At the ML-r²SCAN shifted to the HSE06 gap + SOC level, Ac₂SnBr₂ (space group R3̄m, no. 166) shows a long-wavelength birefringence of 0.76.
According to ML-r²SCAN+rVV10, PdC₁₀N₂H₁₀Br₂ (space group P1̄, no. 2) has a predicted volume deformation potential of the band gap aV of 0.57 eV.
At the ML-r²SCAN level, PdAu₂Al₅ (space group Immm, no. 71) shows a Poisson's ratio (μ) of 0.339.
According to ML-r²SCAN, MgTiRhCo (space group P3̄1c, no. 163) has a wavelength of the dip in reflectivity of 509 nm.
According to ML-r²SCAN+U, Sr₁₂Mg₂Co₆O₂₅ (space group C2/m, no. 12) has a density of 5.27 g/cm3.
At the ML-r²SCAN+U level, K₂Rb₇PdW₃F₂₇ (space group P2₁/c, no. 14) shows a band gap pressure coefficient of -9 meV/GPa.
According to ML-r²SCAN, Gd₂GeBi₆O₁₅ (space group Pmmm, no. 47) has a min(E_non-FM) − EFM of -3 meV per magnetic atom.
At the ML-r²SCAN shifted to the HSE06 gap level, RbTiO(NbO₄) (space group Pna2₁, no. 33) shows a photovoltaic efficiency limit of a 0.5 μm film from direct optical transitions of 0.0 %.